Predictions of a model fitted to DFT for real and hypothetical materials (not simulated directly):

According to ML-r2SCAN, CaBaAgPd (#216) has an incompressibility of 38.4 GPa.